Estimated by a model fitted to DFT

BAs (space group F-43m), Mo migration by the interstitial mechanism, zinc-blende, charge 0 by ML-estimated DFT-HSE06 → migration barrier 2.78 eV